Surrogate-model predictions

- Au(100)/AgInTe2(001): ML-estimated r2SCAN+rVV10 (remark: this method failed a lab check: work of separation) W_sep 1.5 J m⁻²
- TaN(10-11) [P-6m2]/MnIr(110): ML-estimated r2SCAN+rVV10 W_sep 4.6 J m⁻²
- VIr3(110)/ZrRh3(100): ML-estimated r2SCAN+rVV10 W_sep 5.5 J m⁻²
- Li2Te(110)/RbNdSe2(10-14): ML-estimated r2SCAN+rVV10 W_sep 0.5 J m⁻²